These calculated values have been blurred a little, so none is exact

At the approximate HSE06 level, a nearest-neighbor pair of a Ba_Hf substitution and aluminum substituting for hafnium in monoclinic HfO2 (remark: the host may rearrange around Al_Hf–Ba_Hf(-1)) shows a transition level above valence band (-1/-3) of 1.86 eV.
At the approximate HSE06 level, substitutional Ge on the Si site as a nearest neighbour of the C interstitial in 4H-SiC shows an energy of the +1/0 transition above the valence band top of 1.36 eV.